Surrogate-model predictions

Within ML-r2SCAN+rVV10, a film of monoclinic MoO2(10-1) on ZnPdF6(01-12) (remark: this method failed a lab check: work of separation) is found to have a work of separation of 1.4 J/m².
I4/mmm NbGa3(001) on P21/m In6S7(001) was studied in ML-r2SCAN+rVV10 (remark: this method failed a lab check: work of separation), where its work of separation equals 1.4 J/m².
a film of Ti3InN(100) on Mo(100) was studied in ML-r2SCAN+rVV10, where its work of separation equals 4.6 J/m².
Ba(110) in contact with AlF3(11−20) was studied in ML-r2SCAN+rVV10 (remark: this method failed a lab check: a work of adhesion's change between two substrates), where its work of separation equals 0.6 J/m².
Within ML-r2SCAN+rVV10, a film of LiPb(01-12) on monoclinic HfO2(10-1) (remark: this method failed a lab check: work of separation) is found to have a work of separation of 1.2 J/m².
a film of Os(0001) on LiF(100) was studied in ML-r2SCAN+rVV10 (remark: this method failed a lab check: work of separation), where its work of separation equals 0.4 J/m².
Within ML-r2SCAN+rVV10, a film of HfRu(110) on rhombohedral LaAlO3(01-12) (remark: this method failed a lab check: work of separation) is found to have a work of separation of 1.8 J/m².
Pnma Cr3C2(100) on Fm-3m NaCl(100) was studied in ML-r2SCAN+rVV10 (remark: this method failed a lab check: work of separation), where its work of separation equals 0.6 J/m².
Within ML-r2SCAN+rVV10, a film of BeO2H2(001) on CaTe(100) is found to have a work of separation of 0.9 J/m².
Within ML-r2SCAN+rVV10, a film of hexagonal YSi2(10-10) on MnPt(101) is found to have a work of separation of 2.9 J/m².
a film of CuInS2(101) on AgCoO2(10-10) was studied in ML-r2SCAN+rVV10, where its work of separation equals 0.8 J/m².
Within ML-r2SCAN+rVV10, a film of NiSi(001) on CoPt(100) is found to have a work of separation of 4.4 J/m².